Estimates from a network trained on simulations for known or invented materials (not simulated directly).

amorphous Ba64In20Ga16 oxide by ML-r2SCAN (remark: a learned potential made the glass) -> low-frequency dielectric constant 15.9
amorphous Si68B32 oxynitride with 25% N by ML-r2SCAN (remark: a learned potential made the glass) -> low-frequency dielectric constant 4.43